ML-r2SCAN+rVV10 predicts that a neutral Te-site vacancy (V_Te) in I11Na2Te2Y3 [I4/mmm, #139] (tellurium chemical potential at its upper limit) has a formation energy of 0.4 eV.
ML-r2SCAN meta-GGA gives a neutral Bi-site vacancy (V_Bi) in Au8Bi3Sr [R3m, #160] (bismuth chemical potential at its upper limit) a formation energy of 0.6 eV.